Q: What does ML-r²SCAN with HSE06 band edges give for the AlGaSb2(110)–rhodium silicide interface (remark: this method failed a lab check)?
A: The Schottky barrier Φ_n is 0.41 eV.

Q: What does ML-r²SCAN with HSE06 band edges give for the indium phosphide (100)–VZn3 interface (remark: this method failed a lab check)?
A: The Schottky barrier Φ_n is 0.38 eV.